crystal & space group & case & functional & surface energy σ [J/m²] \\
\hline
strontium niobium oxide (SrNb$_2$O$_6$) & C2/c & (011) surface plane & ML-r²SCAN & 0.79 \\